Machine-learning estimates, not calculations

Crystal, Symmetry, Case, Functional, Activation energy for migration [eV]
SiC, P63mc, "Li on the Si site paired with a Si vacancy in the -3 charge state, 4H", ML-HSE06, 3.47